Machine-learning estimates, not calculations

{"formula": "YCo5(11-21)/Ru(10-10)", "xc": "ML-estimated r²SCAN+rVV10", "work of separation [J/m²]": 4.4}
{"formula": "Pm-3m TbMg(100) on P21/m NbSe3(10-1)", "xc": "ML-estimated r²SCAN+rVV10", "work of separation [J/m²]": 2.9}
{"formula": "RuAl(100)/Cr(111)", "xc": "ML-estimated r²SCAN+rVV10", "work of separation [J/m²]": 6.2}
{"formula": "CoAl(100)/NbAu2(11-20)", "xc": "ML-estimated r²SCAN+rVV10", "work of separation [J/m²]": 5.3}
{"formula": "Al(111)/NbP(001)", "xc": "ML-estimated r²SCAN+rVV10", "work of separation [J/m²]": 3.8}
{"formula": "interface between CuAu(101) and TaSi2(10−11)", "xc": "ML-estimated r²SCAN+rVV10", "remark": "this method has passed no lab check, and failed one on pairs that react", "work of separation [J/m²]": 2.8}
{"formula": "I41/amd Mo2N(001) on I4/mmm Sr2TiO4(001)", "xc": "ML-estimated r²SCAN+rVV10", "remark": "this method failed a lab check: work of separation", "work of separation [J/m²]": 1.1}
{"formula": "Sn(100)/TlAgTe(001)", "xc": "ML-estimated r²SCAN+rVV10", "remark": "this method failed a lab check: work of separation", "work of separation [J/m²]": 0.7}